Neural-network predictions for materials that may not exist (not first-principles results)

Task: estimate the ML-r2SCAN with HSE06 band edges result for P on Si's site in ZnSiN2 (space group Pna21) (remark: further charges may be stable).
Answer: trap level Et − Ev (+1/0) 4.82 eV